Estimated by a model fitted to DFT

| Formula | Method | Remark | Result |
|---|---|---|---|
| P6₃/mmc VP(101̄0) grown on P4̄2₁m AgYTe₂(001) | ML-r²SCAN+rVV10 | this method failed a lab check: work of separation | work per unit area to separate the interface into two free surfaces 0.79 J m⁻² |
| Pnma Li₃PO₄(100) grown on Pmn2₁ Cu₃AsS₄(110) | ML-r²SCAN+rVV10 | - | work per unit area to separate the interface into two free surfaces 0.28 J m⁻² |
| I4̄2d ZnSiAs₂(100) grown on Fd3̄m C(100) | ML-r²SCAN+rVV10 | - | work per unit area to separate the interface into two free surfaces 2.61 J m⁻² |
| Ibam V6Si5(110) on P42/mnm SnO2(101) | ML-r²SCAN+rVV10 | this method failed a lab check: work of separation | work per unit area to separate the interface into two free surfaces 2.95 J m⁻² |
| P3̄m1 PtSe₂(0001) grown on P6/mmm YCo₅(0001) | ML-r²SCAN+rVV10 | - | work per unit area to separate the interface into two free surfaces 1.98 J m⁻² |
| P6₄22 TaSi₂(0001) grown on Im3̄m Li(110) | ML-r²SCAN+rVV10 | - | work per unit area to separate the interface into two free surfaces 2.05 J m⁻² |
| Rh(001)/HfGeO₄(112) | ML-r²SCAN+rVV10 | this method failed a lab check: a work of adhesion's change between two substrates | reversible work per unit area to separate the interface into two free surfaces 2.11 J m⁻² |
| Fm3̄m Pd(100) grown on I4̄ Zr₃Te(110) | ML-r²SCAN+rVV10 | - | work per unit area to separate the interface into two free surfaces 5.23 J m⁻² |
| I4/m Nb5Te4(100) on P-31m SrSb2O6(10-11) | ML-r²SCAN+rVV10 | this method failed a lab check: work of separation | work per unit area to separate the interface into two free surfaces 0.78 J m⁻² |
| Ba(110) on SiC(110) (zinc blende structure) | ML-r²SCAN+rVV10 | this method failed its lab check | reversible work per unit area to separate the interface into two free surfaces 2.03 J m⁻² |
| Fm3̄m Fe₃Si(110) grown on R3̄m Bi(0001) | ML-r²SCAN+rVV10 | - | work per unit area to separate the interface into two free surfaces 1.09 J m⁻² |
| Fddd SrN₆(011) grown on R3̄m NaErS₂(101̄4) | ML-r²SCAN+rVV10 | - | work per unit area to separate the interface into two free surfaces 0.39 J m⁻² |
| P4/mmm NbRu(110) grown on Fm3̄m TiC(100) | ML-r²SCAN+rVV10 | - | work per unit area to separate the interface into two free surfaces 3.81 J m⁻² |
| P6₃/mmc Cd(0001) grown on Fd3̄m YNi₂(100) | ML-r²SCAN+rVV10 | - | work per unit area to separate the interface into two free surfaces 2.17 J m⁻² |
| Pm3̄m BaSnO₃(100) grown on I4/mmm K₂MgH₄(001) | ML-r²SCAN+rVV10 | - | work per unit area to separate the interface into two free surfaces 1.9 J m⁻² |
| R-3c NaNO3(10-11) on P2/c YTaO4(001) | ML-r²SCAN+rVV10 | - | work per unit area to separate the interface into two free surfaces 0.65 J m⁻² |
| P4/mmm NbRu(110) on Fm-3m LuS(100) | ML-r²SCAN+rVV10 | - | work per unit area to separate the interface into two free surfaces 2.44 J m⁻² |
| P6₃/mmc MoTe₂(0001) grown on Ima2 Ba₂In₂O₅(100) | ML-r²SCAN+rVV10 | - | work per unit area to separate the interface into two free surfaces 0.44 J m⁻² |
| Ca(001)/HfSiO₄(101) | ML-r²SCAN+rVV10 | this method failed a lab check: a work of adhesion's change between two substrates | reversible work per unit area to separate the interface into two free surfaces 1.62 J m⁻² |
| P63mc GaN(10-10) on I-42d CaGeN2(110) | ML-r²SCAN+rVV10 | - | work per unit area to separate the interface into two free surfaces 1.73 J m⁻² |
| Pm3̄m ScPt(111) grown on Fm3̄m Ni(100) | ML-r²SCAN+rVV10 | - | work per unit area to separate the interface into two free surfaces 3.74 J m⁻² |
| Pa3̄ CuS₂(100) grown on F4̄3m AlAs(100) | ML-r²SCAN+rVV10 | this method failed a lab check: work of separation | work per unit area to separate the interface into two free surfaces 1.12 J m⁻² |
| P4/mmm TaRu(110) grown on I4/mmm Na₄OI₂(001) | ML-r²SCAN+rVV10 | this method failed a lab check: work of separation | work per unit area to separate the interface into two free surfaces 0.46 J m⁻² |
| P63/mmc Ti3AlC2(0001) on I4/mmm Ba2ZnN2(001) | ML-r²SCAN+rVV10 | this method failed a lab check: work of separation | work per unit area to separate the interface into two free surfaces 1.09 J m⁻² |
| P6̄m2 ZrTe(101̄1) grown on P2/c Lu₂WO₆(001) | ML-r²SCAN+rVV10 | this method failed a lab check: work of separation | work per unit area to separate the interface into two free surfaces 2.23 J m⁻² |
| Cmcm ZrSi₂(001) grown on Im3̄m Fe(110) | ML-r²SCAN+rVV10 | - | work per unit area to separate the interface into two free surfaces 3.78 J m⁻² |
| P4/nmm PbClF(001) on R-3 Ba2BiSbO6(01-12) | ML-r²SCAN+rVV10 | - | work per unit area to separate the interface into two free surfaces 0.52 J m⁻² |
| Co(0001)/W₂C(101) | ML-r²SCAN+rVV10 | this method has passed no lab check, and failed one on pairs that react | reversible work per unit area to separate the interface into two free surfaces 4.45 J m⁻² |
| P6₃/mmc ZrNi₃(0001) grown on Fd3̄m Pd₁₃Te₃(111) | ML-r²SCAN+rVV10 | - | work per unit area to separate the interface into two free surfaces 3.57 J m⁻² |
| P6₃/mmc Ti₃SiC₂(0001) grown on Fd3̄m LaPt₂(110) | ML-r²SCAN+rVV10 | - | work per unit area to separate the interface into two free surfaces 3.91 J m⁻² |
| Im3̄m Ta(111) grown on P6/mmm TaB₂(0001) | ML-r²SCAN+rVV10 | - | work per unit area to separate the interface into two free surfaces 5.82 J m⁻² |
| R3̄m RbDyO₂(101̄4) grown on I4/mcm Ba₃SiO₅(112) | ML-r²SCAN+rVV10 | - | work per unit area to separate the interface into two free surfaces 0.69 J m⁻² |